Estimates from a network trained on simulations for materials that may not exist:

Formula & Symmetry & System & Method & Remark & Result \\
\hline
K2MoAs2O9 & P-1 & - & ML-r2SCAN & - & modulus of rigidity (G) 18.7 GPa \\
CaMg$_9$Pd$_3$ & C2/m & Mg vacancy hopping, path: the easiest & ML-r2SCAN on a learned potential's paths & - & barrier height for migration 0.47 eV \\
amorphous ZrAlHfO$_x$ (Zr:Al:Hf = 46:34:20) & - & - & ML-r2SCAN+rVV10 & a learned potential made the glass & mass density ρ$_m$ 5.76 g/cm³ \\
Ca$_5$Ga$_6$C$_4$O$_{20}$ & Pnma & - & ML-r2SCAN+U & - & average electron effective mass 0.80 m0 \\
SrTiO(001) & P4/nmm & - & ML-RPBE & - & ΔE_H (RPBE) -0.50 eV \\
ML MoSi$_2$N$_4$ supported on iridium oxide (110) & - & - & ML-r2SCAN+rVV10 & - & unrelaxed work of separation W$_{sep}$ 0.51 J/m^2 \\
Ta$_2$Pb$_3$Se$_8$ & Pbam & antisite Pb on the Ta sublattice & ML-r2SCAN with HSE06 band edges & further charges may be stable & (0/-) CTL above the VBM 0.21 eV \\
K$_{0.5}$Na$_{0.5}$Ta$_{0.75}$Nb$_{0.25}$O$_3$/lanthanum scandate interface (substrate: BiScO$_3$(001)) & - & - & an ML model of a dielectric-dependent hybrid + SOC & this method failed a lab check & VBO (K$_{0.5}$Na$_{0.5}$Ta$_{0.75}$Nb$_{0.25}$O$_3$ relative to LaScO$_3$) 0.10 eV \\
dirubidium sulfide & Fm$\bar{3}$m & S vacancy & ML-r2SCAN with HSE06 band edges & further charges may be stable & (0/-) CTL above the VBM 3.55 eV \\
Cs$_3$Zn$_2$I$_7$ & I4/mmm & - & ML-r2SCAN+rVV10 & - & formation energy per atom -1.21 eV atom⁻¹ \\
Pt & Im-3m & dilute Ir solute & ML-r2SCAN & - & E$_{sol}$ relative to the pure solute element 0.13 eV \\
Na$_2$MoO$_2$F$_4$·H$_2$O & P2$_1$2$_1$2$_1$ & - & ML-HSE06 & - & predicted energy band gap 5.37 eV \\
Bi$_4$Se$_3$ (0001) on an AgYTe$_2$ (100) substrate & - & - & ML-r2SCAN+rVV10 & this method failed a lab check & work of separation 0.20 J/m^2 \\
RbSF5 & Pnma & - & ML-r2SCAN & - & formation energy per atom -2.19 eV atom⁻¹ \\
GaAs0.1875Sb0.8125/InAs0.0625P0.9375 on InP(001) & - & - & ML-HSE06 + SOC & this method failed a lab check & VBO (GaAs$_{0.1875}$Sb$_{0.8125}$ relative to InAs$_{0.0625}$P$_{0.9375}$) 1.07 eV \\
Zn$_2$In$_2$TeAs$_2$Se & Pnnn & temperature: 300 & ML-r2SCAN+rVV10 & - & lattice contribution to the thermal conductivity at 300 K (directional average, single isotope per element, r2SCAN + BTE) 7.8 W/m-K \\
ZnSc2SnO6 & R3 & O migration by the vacancy mechanism, charge: -2, path: the easiest & ML-r2SCAN on a learned potential's paths & - & barrier height for migration 0.95 eV \\
BiAsO4 & I41/amd & - & ML-HSE06 & without LO-TO splitting & ω$_{max}$(Γ) 869 cm-1 \\
Mg(HSO4)2·H2O & P21/c & (100) surface & ML-r2SCAN & - & ionization energy 8.23 eV \\
platinum (001)/YLF (112) (scheelite structure) interface & - & - & ML-r2SCAN+rVV10 with HSE06 band edges & - & n-type barrier height 5.13 eV \\
Y2PoSb2S8 & Imm2 & - & ML-TASK & - & predicted energy band gap 1.55 eV \\
CsCeHfO$_3$ & P2$_1$ & - & ML-r2SCAN+U & - & formation energy per atom -2.93 eV atom⁻¹ \\
silicon(IV) oxide(110) & I4/m & from the bulk band edges & ML-r2SCAN & - & ionization energy 9.74 eV \\
Ge$_2$SbAs$_3$ & Pmc2$_1$ & - & ML-DD-r2SCANH with spin-orbit coupling & - & predicted energy band gap 1.10 eV \\